At the ML-r2SCAN+rVV10 level, Bi(0001) in contact with ZnTiO3(0001) (remark: this method failed a lab check) shows a work of separation of 0.5 J m-2. According to ML-r2SCAN+rVV10, Pb(001) in contact with WO3(001) (remark: this method failed a lab check) has a work of separation of 0.6 J m-2. At the ML-r2SCAN+rVV10 level, Pb(001) in contact with Sn-ended CaSnO3(010) (remark: this method failed a lab check) shows a work of separation of 0.8 J m-2. According to ML-r2SCAN+rVV10, Sr(111) in contact with V2O5(001) (remark: this method failed a lab check) has a work of separation of 3.5 J m-2. According to ML-r2SCAN+rVV10, Pd(001) in contact with NaF(001) (remark: this method failed a lab check) has a work of separation of 0.5 J m-2. According to ML-r2SCAN+rVV10, Cr(110) in contact with Ti-ended Ti2SnC(0001) (remark: this method failed a lab check) has a work of separation of 4.4 J m-2. According to ML-r2SCAN+rVV10, W(110) in contact with SnO2(100) (remark: this method failed a lab check) has a work of separation of 3.6 J m-2. At the ML-r2SCAN+rVV10 level, La(111) in contact with BaO-ended BaZrO3(001) (remark: this method failed a lab check) shows a work of separation of 1.0 J m-2. According to ML-r2SCAN+rVV10, NiAl(110) in contact with TaB(101) (remark: this method failed a lab check) has a work of separation of 3.6 J m-2. According to ML-r2SCAN+rVV10, Mg(0001) in contact with CuAlO2(01−12) (remark: this method failed a lab check) has a work of separation of 1.0 J m-2. According to ML-r2SCAN+rVV10, Zr(0001) in contact with anatase-structured TiO2(001) (remark: this method failed a lab check) has a work of separation of 3.1 J m-2. According to ML-r2SCAN+rVV10, Ga(010) in contact with IrSi(011) (remark: this method failed a lab check) has a work of separation of 2.4 J m-2.